Estimates, from a fitted model

Each compound, then its ML-estimated highest zone-centre phonon frequency [cm⁻¹]
sodium cesium cadmium phosphide (Na3CsCdP2) is 338
lithium cobalt gallium oxide (Li2Co3GaO8) is 685
zinc ytterbium sulfide (ZnYb2S4) is 347
Rb2SiI6 is 333
GdFe3(CrO3)4 is 702
MnH2S2 is 2627
AsSe4Tl3 is 267
CsMgP3O9 is 1248
O8STe3 [P-1] is 1075
Ca-Mg-In compound Ca2MgIn [Fm-3m] is 220
AgIn0.98Al0.02S2 is 356
potassium tin bromide (K2SnBr4) is 157
strontium manganese hydride (SrMnH9) is 2110
chromium iron fluoride (Cr0.8Fe0.2F3) is 649
thallium nickel oxide (TlNi2O2) is 562
Li3Ta6O13 is 745
Ga3Sb3S4Cl6O14 is 1022
Mg2As1.42P0.58O7 is 1138
cesium hafnium zirconium chloride (Cs2Hf0.992Zr0.008Cl6) is 324
CuBr2O7H2 is 1940
LiBr0.24Cl0.76 is 232
potassium rubidium indium chloride (KRb2InCl6) is 310
La3SiPb is 238
Hf3Te3As2O6 is 672
NaSc1.72As0.28O4 is 773
F is 1108
thulium iron titanium oxide (Tm2Fe2Ti3O12) is 798
Cs2Ti3B2O10 is 1270
Cs2Pt0.96Te0.04C2 [P-3m1] is 1860
gadolinium aluminum praseodymium oxide (GdAl3Pr4O12) is 747
rubidium europium thallium iodide (Rb4EuTl2I12) is 149
erbium gadolinium vanadium oxide (Er0.32Gd0.68VO4) is 894